Surrogate-model predictions (not simulated directly)

HoAg6W3BrO13 (P63/mmc) by ML-r²SCAN → average lattice thermal conductivity κ<sub>L</sub> at 300 K without isotope scattering (Boltzmann transport equation, r2SCAN) 0.79 W/(m K)
Sr<sub>2</sub>HfO<sub>4</sub> (Pbca, no. 61), evaluated at temperature T = 300 K by ML-r²SCAN → monoisotopic lattice thermal conductivity 3.10 W/(m K)